Machine-learning estimates, not calculations

At the ML-DFT-r2SCAN level, C migration by the interstitial mechanism in ZrO2 (P21/c) (monoclinic, charge +2) shows a migration barrier of 1.35 eV.

According to estimated DFT-HSE06, a Na-for-Ga substitution paired with an O vacancy in monoclinic Ga2O3 has a binding energy E_b (Na_Ga⁻² + V_O⁰ → (Na_Ga–V_O)⁻², positive = bound) of 0.73 eV.

According to ML-predicted DFT-HSE06, a Mg-for-Ga substitution paired with a N vacancy in wurtzite GaN (remark: shallow levels aren't counted) has a charge-state transition level (+2/0) referenced to the VBM of 0.77 eV.

At the estimated DFT-HSE06 level, a Ba-for-Al substitution paired with a C-for-O substitution in sapphire (Al2O3) (remark: shallow levels aren't counted) shows a charge-state transition level (+3/+1) referenced to the VBM of 2.49 eV.